Machine-learning estimates for possibly hypothetical materials:

crystal	symmetry	functional	result
Al3Si3SnBi3O17	P-1	ML-HSE06	high-frequency dielectric constant 3.57
NH4In8(PH4)Br10	Pm	ML-r²SCAN	electronic dielectric permittivity εel (r2SCAN meta-GGA) 5.72
CaS2	I4/mcm, #140	ML-r²SCAN	electronic dielectric permittivity εel (r2SCAN meta-GGA) 5.53
K2Mo3S13	Pmn21, #31	ML-r²SCAN	high-frequency dielectric constant 5.49
RaNb2O6	Pbam	ML-r²SCAN	electronic dielectric permittivity εel (r2SCAN meta-GGA) 4.91
Gd4MnGeO10	P21	ML-r²SCAN and HSE06	high-frequency dielectric constant 4.37
SrSc6Sn2Se13	Pbca, #61	ML-r²SCAN and r²SCAN+rVV10	high-frequency dielectric constant 8.7
Ca4Al7GaO16	R3, #146	ML-r²SCAN	high-frequency dielectric constant 2.98
Na8OBr3Cl3	R-3m, #166	ML-r²SCAN	electronic dielectric permittivity εel (r2SCAN meta-GGA) 2.51
Si(TeO3)2	P21, #4	ML-r²SCAN	high-frequency dielectric constant 3.53
Cs5AsSe4F2	Amm2, #38	ML-r²SCAN	electronic dielectric permittivity εel (r2SCAN meta-GGA) 3.17
BaB2Se4	Cc	ML-HSE06	high-frequency dielectric constant 5.12
K3AsS3	P213, #198	ML-r²SCAN	electronic dielectric permittivity εel (r2SCAN meta-GGA) 3.48
scheelite-type SrZnF4	-	ML-HSE06	high-frequency dielectric constant 2.13
RbMgBO3	P213	ML-r²SCAN	high-frequency dielectric constant 2.46
AcSiBO5	P21/c, #14	ML-HSE06	high-frequency dielectric constant 3.11
MgSiAg2Sn2Se18	I-4, #82	ML-HSE06	high-frequency dielectric constant 7.17
Ba3BP3	P2/m, #10	ML-HSE06	high-frequency dielectric constant 6.88
CdHg2Se3	Cc, #9	ML-r²SCAN and r²SCAN+rVV10	high-frequency dielectric constant 11.1
Ba2SnS4	Fdd2, #43	ML-r²SCAN	electronic dielectric permittivity εel (r2SCAN meta-GGA) 4.75
SbON	C2/c	ML-HSE06	high-frequency dielectric constant 4.86
SrTiF6	R-3m, #166	ML-r²SCAN	electronic dielectric permittivity εel (r2SCAN meta-GGA) 2.53
Cs2ZrW3Se9	P213, #198	ML-HSE06	high-frequency dielectric constant 7.31
Sr2MgMoO6 double perovskite	P21/c, #14	ML-r²SCAN	high-frequency dielectric constant 4.44